Estimates for ideal, clean interfaces

ML-predicted r2SCAN+rVV10 gives AuBr (001) covered by TiIr₃ (110) (remark: this method failed a lab check: work of separation) a work of separation of 1.1 J/m². ML-predicted r2SCAN+rVV10 gives Pmn21 Cu2HgSiSe4(010) on P63mc CdS(10-10) a work of separation of 0.8 J/m². ML-predicted r2SCAN+rVV10 gives Ir₂P (110) covered by YPd₃ (100) a work of separation of 3.5 J/m². ML-predicted r2SCAN+rVV10 gives AlSb (110) covered by MgH₂ (110) a work of separation of 0.9 J/m². ML-predicted r2SCAN+rVV10 gives Sr(111) on LaB6(111) (calcium hexaboride structure) (remark: this method has passed no lab check, and failed one on pairs that react) a work of separation of 1.4 J/m². ML-predicted r2SCAN+rVV10 gives Pm-3m YZn(100) on Pm-3m TmAu(111) a work of separation of 2.6 J/m². ML-predicted r2SCAN+rVV10 gives KF (100) covered by DyH₂ (110) (remark: this method failed a lab check: work of separation) a work of separation of 0.4 J/m². ML-predicted r2SCAN+rVV10 gives Ca₃PN (110) covered by FePd (101) (remark: this method failed a lab check: work of separation) a work of separation of 1.3 J/m². ML-predicted r2SCAN+rVV10 gives InSb (100) covered by YNiSb (100) a work of separation of 1.8 J/m². ML-predicted r2SCAN+rVV10 predicts that Ti₅Al₂C₃ (0001) covered by YPd₃ (111) has a work of separation of 3.9 J/m². ML-predicted r2SCAN+rVV10 gives InGaAs₂ (100) [zincblende (110)] covered by VTc (110) (remark: this method failed a lab check: work of separation) a work of separation of 2.9 J/m². ML-predicted r2SCAN+rVV10 predicts that SnSe (100) (Pnma) covered by Sr₂NI (101̄4) has a work of separation of 0.7 J/m².